A fitted model's guesses for materials that may not exist.

compound & theory & interface energy [J/m²] \\
\hline
Sc5Si3 on Si(111), with segregated As & ML-r2SCAN & 0.24 \\